Estimated by a model fitted to DFT

surrogate HSE06 predicts that Ge on Ga's site next to I on O's site in β-Ga2O3 (remark: shallow levels aren't counted) has a (+2/0) level measured from the valence band maximum of 4.07 eV.

estimated HSE06 predicts that an extra, interstitial N atom beside a Ga_In substitution in bixbyite In2O3 (space group Ia-3) has a binding energy (positive if they attract) (Fermi level at the conduction band's bottom) of 0.28 eV.

estimated HSE06 predicts that substitutional N on the C site in the first coordination shell of the Al_Si substitutional defect in 4H-SiC has a binding energy in the neutral charge state of 3.94 eV.

ML-r2SCAN predicts that interstitial Cr [+1] in WS2 (space group P63/mmc) (bulk 2H) has an activation energy for migration of 0.81 eV.